Ga4P3As (I-42m), As on Ga's site | ML-r²SCAN+rVV10 with HSE06 band edges (remark: further charges may be stable) | (0/1+) level relative to the valence band maximum 1.0 eV
Mg4InGaO7 (10-10) surface (P63/mmc), from the bulk band edges | ML-HSE06 | ionization energy 6.7 eV
Fd-3m LiZn(100) on Pnma Ca2Sn(100) | ML-r²SCAN+rVV10 (remark: this method failed a lab check) | ideal work of separation 1.1 J/m²
nickel containing dissolved osmium at 800 kelvin | ML-r2SCAN | GB segregation free energy -0.2 eV
LiPb (11-20) (R-3m)/SrTa4O11 (11-20) (P6322) | ML-r²SCAN+rVV10 (remark: this method failed a lab check) | ideal work of separation 1.2 J/m²
CsRbCd4O6 (P-1) | ML-r²SCAN+rVV10 and HSE06 | ion-clamped dielectric constant 3.9
IrS2 (iridium(IV) sulfide) (Fm-3m) | ML-r²SCAN0 | formation energy per atom -0.4 eV per atom
Na2(O2)Cl (C2/m) | ML-r²SCANh (remark: without LO-TO splitting) | top zone-centre optical mode 1216 1/cm
SiFe4 (010) surface (Fmmm) | ML-r2SCAN | workfunction 4.6 eV
AgTaO3 (silver tantalate) (R-3c), F_O | ML-r²SCAN with HSE06 band edges (remark: further charges may be stable) | (0/1+) level relative to the valence band maximum 3.4 eV
ScSeCl (Pmmn) | ML-r2SCAN | r2SCAN electronic dielectric constant 5.5
TmOI (001) (P4/nmm)/SnSe (100) (Pnma) | ML-r²SCAN+rVV10 (remark: this method failed a lab check) | ideal work of separation 0.3 J/m²
SrAu2Al (P63/mmc) | ML-HSE06 | predicted band-gap energy 0.0 eV
GeI2 bilayer | ML-r²SCAN+rVV10 (remark: this method failed a lab check) | W_sep 0.20 J/m²
1L GaS contacted by Ca2N | ML-r²SCAN+rVV10 | work of separation without relaxation 1.4 J/m²
β-AlGaO3–β-AlxIn1−xGaO3 (x = 0.5) heterointerface on β-Al0.75Ga1.25O3(010) | an ML model of a dielectric-dependent hybrid+SOC (remark: this method failed a lab check) | VBO (first layer − the second layer) -0.3 eV
Hf15Ti16CoPd16 (P-3m1) | ML-r2SCAN | modulus of rigidity 51 GPa
NiGePt (Ama2) | ML-r2SCAN | formation energy per atom -0.3 eV per atom
ZrO(TeO4) (P4122), (111) face | ML-r2SCAN | ionization energy 7.2 eV
Fm-3m Au(111) on P2/c Lu2WO6(001) | ML-r²SCAN+rVV10 with HSE06 band edges (remark: this method failed a lab check) | E_c − E_F at the interface 1.5 eV
bilayer Al2Ir2O5(OH)4 | ML-r²SCAN+rVV10 (remark: this method failed a lab check) | W_sep 0.76 J/m²
amorphous Zn58Al32In10 oxide | ML-r²SCAN+rVV10 (remark: a learned potential made the glass) | density ρ 4.8 g/cm3
Ho2Al2Hg (010) surface (Cmmm) | ML-RPBE | CO adsorption energy (RPBE) -1.5 eV
I4/mmm In(101) on Cmcm Ta3N5(001) | ML-r²SCAN+rVV10 (remark: this method failed a lab check) | ideal work of separation 1.2 J/m²